Approximate values from a learned model:

| crystal | method | remark | work of separation [J/m²] |
|---|---|---|---|
| cubic GaN(100) on a palmierite-type Ba₃V₂O₈(011̄2) substrate | ML-r2SCAN+rVV10 | this method failed a lab check | 1.8 |
| hcp Lu(0001) on a tetragonal CuInS₂(101) substrate, lattice match 2 | ML-r2SCAN+rVV10 | this method failed a lab check | 3.2 |
| cubic PdCu₃(100) on a cubic SrF₂(111) substrate | ML-r2SCAN+rVV10 | this method failed a lab check | 0.6 |
| tetragonal Ba₄Sb₂O(101) on a trigonal MgBr₂(0001) substrate | ML-r2SCAN+rVV10 | this method failed a lab check | 0.2 |
| P-6m2 WC(10-10) on F-43m CuI(110) | ML-r2SCAN+rVV10 | this method failed a lab check | 0.8 |
| fcc Au(111) on a tetragonal KrF₂(112) substrate | ML-r2SCAN+rVV10 | this method failed a lab check | 0.9 |
| fcc Rh(111) on a rock-salt LiF(100) substrate | ML-r2SCAN+rVV10 | this method failed a lab check | 0.5 |
| orthorhombic GeS(100) on a tetragonal BiOBr(001) substrate | ML-r2SCAN+rVV10 | this method failed a lab check | 0.3 |
| cubic CsCl(110) on a cubic SrTiO₃(110) substrate | ML-r2SCAN+rVV10 | this method failed a lab check | 0.5 |
| tetragonal Si₃Ge(112) [diamond structure (110)] on a rhombohedral Al₂O₃(112̄3) substrate, lattice match 2 | ML-r2SCAN+rVV10 | this method failed a lab check | 1.5 |
| cubic TiN(100) on a cubic Ge(100) substrate, lattice match 2 | ML-r2SCAN+rVV10 | this method failed a lab check | 1.2 |
| fcc Pd(111) on a tetragonal TiAl₃(101) substrate | ML-r2SCAN+rVV10 | this method failed a lab check | 5.0 |
| Fm-3m HfN(100) on I4/mcm KN3(112) | ML-r2SCAN+rVV10 | this method failed a lab check | 0.7 |
| cubic LaNi₂(100) on a trirutile MgSb₂O₆(001) substrate, lattice match 2 | ML-r2SCAN+rVV10 | this method failed a lab check | 4.5 |
| tetragonal Sr₃Ti₂O₇(001) on a zinc-blende AlSb(100) substrate | ML-r2SCAN+rVV10 | this method failed a lab check | 1.2 |
| tetragonal CuAlS₂(101) on a cubic PbS(110) substrate, lattice match 3 | ML-r2SCAN+rVV10 | this method failed a lab check | 0.7 |
| tetragonal MoO₂(100) on a body-centered tetragonal In(101) substrate | ML-r2SCAN+rVV10 | this method failed a lab check | 0.8 |
| monoclinic Zn₂V₂O₇(021) on a tetragonal InGaAs₂(100) [zincblende (110)] substrate, lattice match 3 | ML-r2SCAN+rVV10 | this method failed a lab check | 0.7 |
| Fm-3m Pt(110) on R-3 BiI3(0001) | ML-r2SCAN+rVV10 | this method failed a lab check | 1.2 |
| C2/c Ta2O5(100) on P4mm BaTiO3(110) | ML-r2SCAN+rVV10 | this method failed a lab check | 1.5 |
| TiSi₂(001) [Fddd] on a trigonal BaSb₂O₆(112̄0) substrate | ML-r2SCAN+rVV10 | this method failed a lab check | 2.6 |
| fluorite-type NiSi₂(110) on a fcc Au(111) substrate | ML-r2SCAN+rVV10 | this method failed a lab check | 2.3 |
| monoclinic Pt₃Si(101̄) on an antiperovskite Na₃OCl(100) substrate | ML-r2SCAN+rVV10 | this method failed a lab check | 1.8 |
| cubic MgPd(100) on a tetragonal Zr₃GeO₈(101) substrate | ML-r2SCAN+rVV10 | this method failed a lab check | 1.8 |
| hexagonal Co(0001) on an orthorhombic Ba₂ZnAs₂(010) substrate | ML-r2SCAN+rVV10 | this method failed a lab check | 1.3 |
| tetragonal ZnSnAs₂(100) on a hexagonal Ta₅N₆(0001) substrate | ML-r2SCAN+rVV10 | this method failed a lab check | 2.1 |
| P63mc MoN(10-10) on I4/mmm Ba3In2O6(001), fit 2 | ML-r2SCAN+rVV10 | this method failed a lab check | 1.6 |
| tetragonal MnAl(101) on a cubic PbSe(100) substrate | ML-r2SCAN+rVV10 | this method failed a lab check | 1.1 |
| I4/mcm Ni2B(101) on P-3m1 La2O2S(0001) | ML-r2SCAN+rVV10 | this method failed a lab check | 1.7 |
| hexagonal BN(0001) on an orthorhombic Ca₃VN₃(100) substrate | ML-r2SCAN+rVV10 | this method failed a lab check | 0.4 |
| orthorhombic NiGe(101) on a cubic GaN(111)A substrate | ML-r2SCAN+rVV10 | this method failed a lab check | 2.9 |
| zircon-type ZrSiO₄(100) on an orthorhombic LaYO₃(100) substrate | ML-r2SCAN+rVV10 | this method failed a lab check | 2.3 |